Machine-learning estimates, not calculations

surrogate r2SCAN+rVV10 gives the P63/mmc Ru(0001)/Fm-3m HfB12(111) interface an ideal work of separation (W_sep) of 5.93 J m⁻².
surrogate r2SCAN+rVV10 predicts that P6/mmm YSi2(11-20) on Fm-3m Rb2PtCl6(110) (remark: this method failed a lab check: work of separation) has an ideal work of separation (W_sep) of 0.55 J m⁻².
surrogate r2SCAN+rVV10 predicts that Cmcm ScGe(111) on Pm-3m ScRh3(100) has an ideal work of separation (W_sep) of 4.47 J m⁻².
surrogate r2SCAN+rVV10 predicts that the P63/mmc Tc(0001)/Cmc21 HfGeTe4(010) interface (remark: this method failed a lab check: work of separation) has an ideal work of separation (W_sep) of 1.77 J m⁻².